# Machine-learning estimates for possibly hypothetical materials (not simulated directly)

| compound | space group | case | theory | remark | result |
|---|---|---|---|---|---|
| tungsten (111)/monolayer WSi2N4 contact | - | - | ML-r²SCAN+rVV10 | - | unrelaxed W_sep 0.48 J/m^2 |
| rhombohedral K6EuTl6PbBr16 | R-3m, #166 | - | ML-r²SCAN+rVV10 | - | hole effective mass 29.5 m0 |
| monoclinic V5W2Mo5 | C2/m, #12 | - | ML-r2SCAN | - | bulk elastic modulus 251 GPa |
| Ba9SrZn3P6O29 | P-3 | P vacancy | ML-DD-RSH-CAM | further charges may be stable | acceptor ionization energy (0/−) 3.77 eV |
| Hf16AsP7Se2S14 | Pnma | - | ML-r2SCAN | - | G 42.3 GPa |
| La0.5Bi0.5InO3/Sr0.5Pb0.5ZrO3 heterojunction grown on Ca0.5Pb0.5HfO3(001) | - | - | an ML model of a dielectric-dependent hybrid+SOC | this method failed a lab check | barrier height for holes going from La0.5Bi0.5InO3 to Sr0.5Pb0.5ZrO3 -0.18 eV |
| tetragonal Nb5Si2S4(301) | I4/mcm, #140 | - | ML-RPBE | - | DFT-RPBE adsorption energy E_ads of H 0.18 eV |
| rhombohedral Be4WN4 | R3m, #160 | at 300 K | ML-r2SCAN | - | κL (isotopically pure) 40 W/(m·K) |
| a-Al0.4Si0.39Y0.21O1.55N0.1 | - | - | an ML model of a learned potential | - | density (d) 3.21 g/cc |
| hexagonal In4AsP3 | P6_3mc, #186 | arsenic vacancy (V_As) diffusion, ion charge: 3, path: the easiest | ML-HSE06 on a learned potential's paths | - | migration energy 1.82 eV |
| orthorhombic ditin trisulfide (Sn2S3) | Pnma, #62 | iodine on the sulfur site (I_S), in the growth that favours it most | ML-r²SCAN+rVV10 with HSE06 band edges | further charges may be stable | formation energy ΔEf with the Fermi level at the center of the bandgap 1.19 eV |
| triclinic NdYTl3BiTe3S3 | P-1, #2 | - | ML-r²SCAN+rVV10 | 4f levels left out | estimated bandgap energy 0.96 eV |
| P63/mmc Zr(0001) on P-3m1 BaMg2Sb2(0001) | - | - | ML-r²SCAN+rVV10 | this method failed a lab check | work per unit area to separate the interface into two free surfaces 1.80 J/m^2 |
| monoclinic aluminium oxide (Al2O3) | C2/m, #12 | calcium on the aluminum site (Ca_Al) | ML-HSE06 | further charges may be stable | acceptor ionization energy (0/−) 0.71 eV |
| trigonal HfTi2S6 | P-31m, #162 | - | ML-DD-r²SCANH with spin-orbit coupling | - | estimated bandgap energy 1.02 eV |
| B11C12N9 | Fmm2 | Be on B's site | ML-HSE06 | further charges may be stable | acceptor ionization energy (0/−) 0.17 eV |